Estimates, from a fitted model

For each compound: ML-estimated C13 [GPa]; ML-estimated bulk modulus K [GPa]
Cd<sub>2</sub>RuBr<sub>7</sub>: 10.5 18
AgBiF<sub>4</sub>: 58 64